Machine-learning estimates, not calculations

{"compound": "CrB-type NiB(010)/rock-salt ThGe(100) junction", "method": "ML-estimated r2SCAN+rVV10", "work per unit area to separate the interface into two free surfaces [J/m²]": 2.83}
{"compound": "Fm-3m Pt(100) on Pm-3n Mo3Si(110)", "method": "ML-estimated r2SCAN+rVV10", "work per unit area to separate the interface into two free surfaces [J/m²]": 5.5}
{"compound": "FeSi-type PdGa(110)/cubic LaRh2(111) junction", "method": "ML-estimated r2SCAN+rVV10", "work per unit area to separate the interface into two free surfaces [J/m²]": 3.06}
{"compound": "cubic ThN(111)/orthorhombic Nb2C(201) junction", "method": "ML-estimated r2SCAN+rVV10", "work per unit area to separate the interface into two free surfaces [J/m²]": 3.39}
{"compound": "cubic PtAl(111)/rhombohedral MgAl2Se4(0001) junction", "method": "ML-estimated r2SCAN+rVV10", "remark": "this method failed a lab check: work of separation", "work per unit area to separate the interface into two free surfaces [J/m²]": 0.89}
{"compound": "A15 W(100)/orthorhombic NdBO3(101) junction", "method": "ML-estimated r2SCAN+rVV10", "remark": "this method failed a lab check: work of separation", "work per unit area to separate the interface into two free surfaces [J/m²]": 1.68}
{"compound": "trigonal TiTe2(0001)/tetragonal CuGaSe2(110) junction", "method": "ML-estimated r2SCAN+rVV10", "remark": "this method failed a lab check: work of separation", "work per unit area to separate the interface into two free surfaces [J/m²]": 0.21}
{"compound": "Pb(111)/B-terminated AlB2(0001)", "method": "ML-estimated r2SCAN+rVV10", "remark": "this method has passed no lab check, and failed one on pairs that react", "reversible work per unit area to separate the interface into two free surfaces [J/m²]": 1.33}
{"compound": "orthorhombic IrGe(011)/tetragonal ZrH2(101) junction", "method": "ML-estimated r2SCAN+rVV10", "work per unit area to separate the interface into two free surfaces [J/m²]": 2.72}
{"compound": "cubic La(100)/monoclinic MoO2(100) junction", "method": "ML-estimated r2SCAN+rVV10", "work per unit area to separate the interface into two free surfaces [J/m²]": 3.01}
{"compound": "full-Heusler Co2FeSi(110)/tetragonal MnF2(110) junction", "method": "ML-estimated r2SCAN+rVV10", "remark": "this method failed a lab check: work of separation", "work per unit area to separate the interface into two free surfaces [J/m²]": 0.89}
{"compound": "I4/mmm Pt2Si(100) on Fm-3m TaN(100)", "method": "ML-estimated r2SCAN+rVV10", "work per unit area to separate the interface into two free surfaces [J/m²]": 2.56}
{"compound": "tetragonal Mo5Si3(100)/cubic TiRu(100) junction", "method": "ML-estimated r2SCAN+rVV10", "work per unit area to separate the interface into two free surfaces [J/m²]": 4.65}
{"compound": "cubic NdSe(100)/cubic FeRh(110) junction", "method": "ML-estimated r2SCAN+rVV10", "work per unit area to separate the interface into two free surfaces [J/m²]": 2.09}
{"compound": "R-3 NaBiO3(0001) on P63/mmc AgCoO2(0001)", "method": "ML-estimated r2SCAN+rVV10", "work per unit area to separate the interface into two free surfaces [J/m²]": 1.6}
{"compound": "L12-ordered CuAu3(110)/tetragonal CuInS2(110) junction", "method": "ML-estimated r2SCAN+rVV10", "remark": "this method failed a lab check: work of separation", "work per unit area to separate the interface into two free surfaces [J/m²]": 1.58}
{"compound": "Rh(111)/VN(110)", "method": "ML-estimated r2SCAN+rVV10", "remark": "this method has passed no lab check, and failed one on pairs that react", "reversible work per unit area to separate the interface into two free surfaces [J/m²]": 4.14}
{"compound": "I4/mcm Ta2Ni(211) on Pc Ag2ZnSiS4(010)", "method": "ML-estimated r2SCAN+rVV10", "remark": "this method failed a lab check: work of separation", "work per unit area to separate the interface into two free surfaces [J/m²]": 2.24}
{"compound": "Pm-3m LiTl(100) on R-3c NdAlO3(01-12)", "method": "ML-estimated r2SCAN+rVV10", "remark": "this method failed a lab check: work of separation", "work per unit area to separate the interface into two free surfaces [J/m²]": 1.37}
{"compound": "tetragonal CsAuCl3(112)/monoclinic AlNbO4(110) junction", "method": "ML-estimated r2SCAN+rVV10", "work per unit area to separate the interface into two free surfaces [J/m²]": 0.48}
{"compound": "F-43m TiPtGe(110) on Pna21 ZnCl2(010)", "method": "ML-estimated r2SCAN+rVV10", "work per unit area to separate the interface into two free surfaces [J/m²]": 1.39}
{"compound": "hexagonal Ti3Se4(10-10)/cubic TiCoSb(110) junction", "method": "ML-estimated r2SCAN+rVV10", "remark": "this method failed a lab check: work of separation", "work per unit area to separate the interface into two free surfaces [J/m²]": 1.53}
{"compound": "orthorhombic YSi(010)/orthorhombic ScSi(001) junction", "method": "ML-estimated r2SCAN+rVV10", "work per unit area to separate the interface into two free surfaces [J/m²]": 1.54}
{"compound": "Au(001)/KBr(001)", "method": "ML-estimated r2SCAN+rVV10", "remark": "this method failed a lab check: a work of adhesion's change between two substrates", "reversible work per unit area to separate the interface into two free surfaces [J/m²]": 0.48}